crystal & space group & case & theory & remark & result \\
\hline
CaHfO3/Ba0.5Sr0.5TiO3 on Ba0.5Ca0.5Sn0.75Ti0.25O3(001) & - & - & an ML model of a dielectric-dependent hybrid + SOC & this method failed a lab check & VBM of the first layer relative to the second layer -0.7 eV \\
tetragonal LiBi3P2S2 & P-4m2 & temperature: 300 & ML-r²SCAN & - & isotopically pure average lattice thermal conductivity at 300 K (r2SCAN, BTE) 2.4 W m-1 K-1 \\
tetragonal MnGa(110)/orthorhombic Nb5B6(010) interface & - & - & ML-r2SCAN+rVV10 & this method failed a lab check & W_sep 3.8 J m-2 \\
β-AlxIn1−xGaO3 (x = 0.5)/β-Al0.25In0.25Ga1.5O3 heterojunction (substrate: β-Al0.5Ga1.5O3(010)) & - & - & an ML model of a dielectric-dependent hybrid + SOC & this method failed a lab check & VBM of the first layer relative to the second layer 0.2 eV \\
rhombohedral GePt3Sc4O14 & R-3m & - & ML-r²SCAN & - & heat of formation -2.3 eV atom⁻¹ \\
trigonal NaKZn2P2 & P-3m1 & - & ML-r2SCAN+rVV10 & - & predicted E_gap 1.4 eV \\
SrCu2Si & Cmcm & - & ML-r²SCAN & - & predicted E_gap 0.0 eV \\
a-Ta0.8Zr0.2O2.4/GaN & - & - & ML-r2SCAN with hybrid band edges & a learned potential made the glass; this method failed a lab check & electron barrier height 1.3 eV \\
amorphous Ge9Te44Se47 & - & - & ML-r2SCAN+rVV10 & a learned potential made the glass & energy of formation 0.0 eV atom⁻¹ \\
Y3Hf4N8 & C2/m & - & ML-r²SCAN & - & predicted E_gap 0.0 eV \\
diamond(110) with a CaSi overlayer & - & - & ML-r²SCAN & - & interface energy 3.8 J m-2 \\
Al0.125Ga0.875As0.5P0.5/ZnS1−xSex (x = 0.875) heterojunction (substrate: GaAs(001)) & - & - & ML-HSE06 + SOC & this method failed a lab check & CBM of the second layer relative to the first layer -0.2 eV \\
amorphous Ge41Sb18Ba17Se24 & - & - & ML-r2SCAN+rVV10 & a learned potential made the glass & energy of formation -0.5 eV atom⁻¹ \\
β-Al0.25In0.25Ga1.5O3/β-(AlxGa1−x)2O3 (x = 0.75) heterojunction (substrate: β-Ga2O3(001)) & - & - & an ML model of a dielectric-dependent hybrid + SOC & this method failed a lab check & CBM of the second layer relative to the first layer 1.2 eV \\
tetragonal PrMnLiSi2 & I-4m2 & - & ML-r²SCAN & - & K0 79 GPa \\
hexagonal CaMgPt6(11-20) & P6_3cm & - & ML-RPBE & - & Ead of Cl using RPBE -1.3 eV \\